1. C11H10NbF2IO2 [P-1, #2]: ML-HSE06 predicted band gap 3.00 eV